ML estimates for possibly hypothetical materials.

## Th2ZrO6 (thorium zirconium oxide) [C2/c], (11-2) facet, from the bulk band edges
ML-r²SCAN results
ionization energy: 6.55 eV

## Ti5Ga2Si (titanium gallium silicide) [I4/mmm]
ML-r²SCAN results
bulk modulus: 129 GPa

## SrZr4In2Te6Se6 [Pc]
ML-r2SCAN+rVV10 results
bulk modulus: 25.5 GPa

## interface of InAs0.625P0.375 with In0.75Ga0.25As grown on InP(001)
ML-HSE06 with spin–orbit coupling results
remark: this method failed a lab check
electron barrier from the first layer into the second: -0.13 eV